ML estimates:

barium lanthanum antimonide (Ba3La2Sb4) in C2221, (100) surface plane by ML-r2SCAN → IP 3.80 eV
Al2TiO5 in Pnnm, (110) surface by ML-r2SCAN → IP 7.60 eV
barium beryllium tin nitride (BaBeSn2N4) in Pc, (010) surface plane by ML-r2SCAN+rVV10 → IP 3.99 eV
LuZn6Ga3Ge3Br12 in P21, (10-1) surface plane by ML-r2SCAN → IP 5.48 eV